| Formula | Symmetry | Method | Remark | Result |
|---|---|---|---|---|
| rhombohedral K3Ba2P | #166 | ML-r2SCAN meta-GGA | - | E_f -0.4 eV/atom |
| P6/mmm LaZn5(0001) on Im-3m Fe(111) | - | ML-r2SCAN+rVV10 | this method failed a lab check | interfacial work of separation 3.6 J m⁻² |